According to ML-r²SCAN+rVV10, amorphous C36N31O33 (mass density 1.963 g cm⁻³) (remark: a learned potential made the glass) has a Young's modulus of 55 GPa.